Output of a DFT surrogate (not first-principles results).

[ML-HSE06 + spin-orbit coupling] junction between MgₓZn₁₋ₓO (x = 0.25) and InₓGa₁₋ₓN (x = 0.0625) on a (0001) ZnO substrate (remark: this method failed a lab check): Ev(first layer) - Ev(second layer) = -0.2 eV